At the ML-r²SCAN level, SrTi(AlO3)2 (space group R-3) shows an ionic permittivity of 9.3.